Estimates for ideal, clean interfaces

We ran ML-estimated r2SCAN+rVV10 on R32 Ni3Se2(10-11) on P6/mmm CoSn(10-10) and found that its ideal work of separation (W_sep) is 1.83 J/m^2.
When a Na₂PtO₂ (001) [Immm]/ZrO₂ (110) [Fm3̄m] junction is calculated with ML-estimated r2SCAN+rVV10, the ideal work of separation (W_sep) is 1.06 J/m^2.
When a film of Os (0001) on SnO₂ (101) (rutile structure) is calculated with ML-estimated r2SCAN+rVV10 (remark: this method failed a lab check: a work of adhesion's change between two substrates), the separation work is 2.5 J/m^2.
We ran ML-estimated r2SCAN+rVV10 on an InGaP₂ (100) [P4̄m2] [zincblende (110)]/K₂Te (111) [Fm3̄m] junction and found that its ideal work of separation (W_sep) is 0.24 J/m^2.
When an InGaP₂ (100) [P4̄m2] [zincblende (110)]/CaTiO₃ (001) [Pnma] junction is calculated with ML-estimated r2SCAN+rVV10, the ideal work of separation (W_sep) is 1.11 J/m^2.
When a SnO₂ (100) [P4₂/mnm]/GaSe (0001) [P6̄m2] junction is calculated with ML-estimated r2SCAN+rVV10, the ideal work of separation (W_sep) is 0.33 J/m^2.
When a film of W (110) on Ta-terminated TaN (0001) (ε-TaN structure) is calculated with ML-estimated r2SCAN+rVV10 (remark: this method has passed no lab check, and failed one on pairs that react), the separation work is 6.33 J/m^2.
We ran ML-estimated r2SCAN+rVV10 on a CsHgF₃ (100) [Pm3̄m]/BeO (112̄0) [P6₃mc] junction and found that its ideal work of separation (W_sep) is 1.49 J/m^2.